These calculated values have been blurred a little, so none is exact.

For Ga on Al's site next to interstitial O in alpha-Al2O3 (R-3c), the E_bind (positive means attraction) for neutral defects expected from approximate DFT-HSE06 is about 0.63 eV.
Result for the Al_{Y}-H_{i} associate in C-type Y2O3, approximate DFT-HSE06 level, E_bind (positive means attraction) for neutral defects: 0.4 eV.
As for the Be_{B}-Si_{As} associate in cubic BAs (F-43m, no. 216), the E_bind (positive means attraction) for neutral defects with approximate DFT-HSE06 comes out at 0.17 eV.
Modelling the Al_{Hf}-Al_{Hf} associate in monoclinic HfO2 with approximate DFT-HSE06, one finds that the E_bind (positive means attraction) for neutral defects is about 1.9 eV.
[approximate DFT-HSE06] The E_bind (positive means attraction) for neutral defects for Al on Ga's site next to Si on Ga's site in InGaZnO4 (P2/m, an ordered alloy) is 0.00 eV.
